Surrogate-model predictions

With surrogate r²SCAN+rVV10, we obtain for Pt₂Si₃(0001)/Bi(0001) a work of separation of 0.94 J/m². With surrogate r²SCAN+rVV10, we obtain for Pm-3m Ni3Si(110) on P4/nmm CaHCl(001) (remark: this method failed a lab check: work of separation) a work of separation of 0.73 J/m². With surrogate r²SCAN+rVV10, we obtain for LuMg(100)/Sr₃As₄(110) (remark: this method failed a lab check: work of separation) a work of separation of 2.7 J/m². With surrogate r²SCAN+rVV10, we obtain for Fm-3m Au(111) on Pm-3m Ti3AlC(111) a work of separation of 4.13 J/m². Calculations on V₂AlC(0001)/cubic C(110) with surrogate r²SCAN+rVV10 (remark: this method failed a lab check: work of separation) yield a work of separation of 6.32 J/m². With surrogate r²SCAN+rVV10, we obtain for SiC(100) (F-43m)/cubic GaN(110) a work of separation of 2.98 J/m². With surrogate r²SCAN+rVV10, we obtain for BaCl₂(001)/Ag₂BaSnS₄(010) a work of separation of 0.38 J/m². With surrogate r²SCAN+rVV10, we obtain for Sm₂O₂Te(102)/Si(100) a work of separation of 1.4 J/m². Calculations on Fe(110)/Zr₅Si₃(10-10) with surrogate r²SCAN+rVV10 yield a work of separation of 4.27 J/m². With surrogate r²SCAN+rVV10, we obtain for Hf₃AlN(001)/PbTe(100) (remark: this method failed a lab check: work of separation) a work of separation of 1.8 J/m². Calculations on NdZn(110)/SrSb₂O₆(10-11) with surrogate r²SCAN+rVV10 (remark: this method failed a lab check: work of separation) yield a work of separation of 2.83 J/m². With surrogate r²SCAN+rVV10, we obtain for ZnCr₂O₄(100)/ThCl₄(001) a work of separation of 1.13 J/m².